Approximate values from a learned model for known or invented materials (not calculations).

Crystal & Space group & System & Method & Result \\
\hline
Na4SiSe4 & P-421c & (101) surface & ML-r2SCAN & ionization energy 4.32 eV \\
Li3 Mn1 Pu2 S6 & #12 & - & ML-r2SCAN & plasma frequency 0.59 eV \\